Properties predicted by machine learning for possibly hypothetical materials (not calculations)

Calculations on Cu(111) on CdF2(110) (fluorite structure) with ML-r2SCAN+rVV10 with HSE06 band edges yield an n-SBH of 0.9 eV. Calculations on a film of AgMg(110) on scandium disilicate (110) with ML-r2SCAN+rVV10 with HSE06 band edges yield an n-SBH of 1.3 eV. Calculations on a film of palladium(001) on tetragonal zirconia-structured hafnium oxide (101) with ML-r2SCAN+rVV10 with HSE06 band edges yield an n-SBH of 3.0 eV. With ML-r2SCAN+rVV10 with HSE06 band edges, we obtain for Al3Sc(111) on HfO2(100) (polar orthorhombic hafnia structure) an n-SBH of 1.6 eV.